Values estimated by a neural network for real and hypothetical materials (not first-principles results).

La$_{2}$Hf$_{2}$MnMo$_{2}$O$_{14}$ (space group Pm) was studied in ML-r2SCAN+U, where its electron effective mass equals 3 m_e.